ML-r2SCAN+rVV10 predicts that In(101) on top of YF3(001) (remark: this method failed a lab check) has a work of separation of 0.4 J/m².

ML-r2SCAN gives Y2Mn2VSi3Ge in R-3m a plasma frequency of 2.0 eV.

ML-r2SCAN+rVV10 with HSE06 band edges predicts that monolayer ZrNCl on Sn(101) (remark: this method failed a lab check) has an electron barrier of 0.2 eV.

ML-r2SCAN gives Ca3HoMg6Ga6N13 in I212121 (remark: without LO-TO splitting) a highest zone-center phonon frequency of 723 cm-1.